Estimates from a network trained on simulations for real and hypothetical materials

ML-r²SCAN run on BeTi₃N₃ (P4/mmm, #123), (210)-oriented surface finished: surface energy per unit area = 1.80 J/m^2
ML-r²SCAN run on MoBaN₃ (P1, #1), (001)-oriented surface finished: surface energy per unit area = 0.72 J/m^2